PbTiO3/Ba0.5Sr0.5TiO3 heterostructure on NaTaO3(001)
functional: an ML model of a dielectric-dependent hybrid + SOC
remark: this method failed a lab check
valence band discontinuity ΔE_v (positive if higher in PbTiO3): 1.0 eV

Y0.5Bi0.5Sc0.75Lu0.25O3/Sr0.5Pb0.5TiO3 heterostructure on SrTiO3(001)
functional: an ML model of a dielectric-dependent hybrid + SOC
remark: this method failed a lab check
valence band discontinuity ΔE_v (positive if higher in Y0.5Bi0.5Sc0.75Lu0.25O3): 0.0 eV